Surrogate-model predictions for real and hypothetical materials (not first-principles results)

When W at infinite dilution in Ca [P63/mmc] is calculated with ML-r²SCAN, the heat of solution from its element is 2.32 eV. We ran ML-r²SCAN on a dilute Ge solute in Cu [P63/mmc] and found that its heat of solution from its element is 0.01 eV. When Rh at infinite dilution in Sn [Fd-3m] is calculated with ML-r²SCAN, the heat of solution from its element is 0.56 eV. When Co at infinite dilution in Mg [I41/amd] is calculated with ML-r²SCAN, the heat of solution from its element is 0.76 eV.